Surrogate-model predictions

Crystal; Method; Remark; Result
cubic HfN (100) grown on rutile-type IrO2 (100); ML-predicted r²SCAN+rVV10; -; work of interfacial separation 4.19 J/m²
hexagonal Co (0001) grown on orthorhombic Rb2S3 (110); ML-predicted r²SCAN+rVV10; this method failed a lab check: work of separation; work of interfacial separation 1.03 J/m²
orthorhombic YGe (001) grown on B3 BeTe (111)A; ML-predicted r²SCAN+rVV10; this method failed a lab check: work of separation; work of interfacial separation 1.24 J/m²
cubic Mg3NF3 (100) grown on tetragonal XeF2 (101); ML-predicted r²SCAN+rVV10; -; work of interfacial separation 0.72 J/m²
half-Heusler TmNiSb (100) grown on chalcopyrite CuAlTe2 (001); ML-predicted r²SCAN+rVV10; -; work of interfacial separation 1.85 J/m²
tetragonal AlGaAs2 (100) [zincblende (110)] grown on β-Li3Sb (110); ML-predicted r²SCAN+rVV10; -; work of interfacial separation 0.87 J/m²
Cr (110)/Sc2Si2O7 (110); ML-predicted r²SCAN+rVV10; this method failed a lab check: a work of adhesion's change between two substrates; work of separation (WoS) 1.33 J/m²
bct In (001) grown on PbFCl-type LaSF (001); ML-predicted r²SCAN+rVV10; this method failed a lab check: work of separation; work of interfacial separation 0.48 J/m²